# Values estimated by a neural network for known or invented materials (not simulated directly)

ML-r²SCAN+rVV10 shifted to the HSE06 gap run on BiIF2 (Amm2) finished: birefringence at long wavelengths = 0.243